Surrogate-model predictions

formula, space group, system, method, migration barrier [eV]
SiC, P63mc, "W migration by the vacancy mechanism, 4H, on C's site, paired with a vacancy of C, charge +2", ML-predicted r²SCAN, 5.23
C54 titanium disilicide, #70, V_Si-mediated Co_Si diffusion, ML-estimated r²SCAN, 1.36
zinc telluride (ZnTe), -, "migration of the C interstitial, -2 charge state", ML-predicted r²SCAN, 0.83
zinc-blende boron arsenide, #216, "migration of the Mn interstitial, +3 charge state", estimated HSE06, 2.17
CaF2, Fm-3m, "Se migration by the vacancy mechanism, fluorite-type, on F's site, paired with a vacancy of F, charge 0", estimated HSE06, 2.14
rock-salt zirconium nitride, #225, V_N-mediated Be_N diffusion, ML-estimated r²SCAN, 3.78
bulk 2H-tungsten disulfide, #194, "migration of the Ge interstitial, -2 charge state", estimated HSE06, 1.23
polar orthorhombic hafnium oxide, #29, "migration of the Ba interstitial, +2 charge state", ML-predicted HSE06, 1.94
ZrO2, P42/nmc, "Ti migration by the interstitial mechanism, tetragonal, charge +2", ML-HSE06, 2.3
ZnSe, F-43m, "S migration by the interstitial mechanism, zinc-blende, charge -2", ML-estimated r²SCAN, 0.97
InP, F-43m, "Pd migration by the interstitial mechanism, zinc-blende, charge +2", estimated HSE06, 0.88
In2O3, Ia-3, "W migration by the vacancy mechanism, bixbyite, on In's site, paired with a vacancy of In, charge -3", estimated HSE06, 2.81
NiSi, Pnma, "La migration by the vacancy mechanism, orthorhombic, on Ni's site, paired with a vacancy of Ni", estimated r²SCAN, 2.61
rhodium (Rh), -, V_Rh-mediated As_Rh diffusion, ML-estimated r²SCAN, 1.49
rhombohedral yttrium oxyfluoride, #166, "V_Y-mediated Sb_Y diffusion, -1 charge state", ML-predicted HSE06, 3.38
rutile germanium dioxide, #136, "migration of the C interstitial, -2 charge state", ML-estimated r²SCAN, 1.66
GaP, F-43m, "Sb migration by the interstitial mechanism, zinc-blende, charge +3", ML-r²SCAN, 1.49
fluorite-type nickel disilicide, #225, V_Si-mediated Ti_Si diffusion, estimated r²SCAN, 1.8
zinc-blende ZnS, #216, "V_Zn-mediated Sc_Zn diffusion, -1 charge state", estimated r²SCAN, 1.44
Si3N4, P63/m, "Zn migration by the interstitial mechanism, β-phase, charge +1", ML-predicted r²SCAN, 0.12
SnO, P4/nmm, "Pd migration by the interstitial mechanism, tetragonal, charge 0", ML-estimated r²SCAN, 0.72
magnesium oxide (MgO), -, "V_Mg-mediated Ge_Mg diffusion, neutral", estimated HSE06, 2.56
zinc oxide (ZnO), -, "migration of the Fe interstitial, neutral", ML-r²SCAN, 0.67
Al2O3, R-3c, "Br migration by the interstitial mechanism, corundum, charge +3", ML-r²SCAN, 2.73
BeO, P63mc, "As migration by the vacancy mechanism, wurtzite, on O's site, paired with a vacancy of O, charge +1", ML-predicted r²SCAN, 3.29
AlAs, F-43m, "N migration by the interstitial mechanism, zinc-blende, charge +1", ML-predicted r²SCAN, 1.61
gallium antimonide (GaSb), -, "V_Ga-mediated P_Ga diffusion, -1 charge state", ML-r²SCAN, 1.99
aluminum nitride (AlN), -, "V_Al-mediated Ta_Al diffusion, -1 charge state", ML-predicted r²SCAN, 2.93
niobium (Nb), -, V_Nb-mediated Cr_Nb diffusion, ML-r²SCAN, 1.04
Pt, Fm-3m, "F migration by the interstitial mechanism, fcc", ML-estimated r²SCAN, 1
rhombohedral lithium tantalate, #161, "migration of the Cu interstitial, neutral", ML-predicted r²SCAN, 0.84
garnet YAG, #230, "migration of the Br interstitial, +1 charge state", surrogate r²SCAN, 1.06